ML-DFT-HSE06 gives CaIrO6Zn2 (C2/c) a predicted energy gap of 1.8 eV.
ML-r2SCAN+rVV10 with HSE06 band edges predicts that P63/mmc Ti3Al(0001) on Pna21 MgSiN2(100) (remark: this method failed a lab check) has a φ_Bn of 2.4 eV.
ML-HSEsol gives S8SnV4 (F-43m) a predicted energy gap of 1.0 eV.
ML-HSE06 on a learned potential's paths gives strontium vacancy hopping in CoS4SiSr2 (I-42m) (ion charge: 1, path: the easiest) a migration barrier E_m of 1.0 eV.
ML-r2SCAN+U predicts that Cs2NaMoF6 (Fm-3m) has an E_f of -3.0 eV atom⁻¹.
ML-r2SCAN with hybrid band edges predicts that the a-Ge0.6Al0.4O1.8/InP heterojunction (remark: a learned potential made the glass; this method failed a lab check) has an electron tunneling barrier of 1.9 eV.
ML-r2SCAN+rVV10 with HSE06 band edges predicts that Bi(0001) on a scheelite-structured PbWO4(101) substrate has a φ_Bn of 2.1 eV.
ML-r2SCAN+rVV10 gives CuGaSTe (Cc) a hole effective mass of 0.5 mₑ.